Learned estimates of DFT results for known or invented materials (not simulated directly)

Calculations on the (112) surface of ordered Zr2.5Ti0.5Au (P-4m2, tetragonal) with ML-DFT-r2SCAN yield a work function of 3.63 eV.
Calculations on Fe3O4 (100) [Fd-3m] on a MoS2 (0001) [P63/mmc] substrate with ML-r2SCAN+rVV10 with HSE06 band edges (remark: this method failed a lab check) yield an electron barrier of 0.38 eV.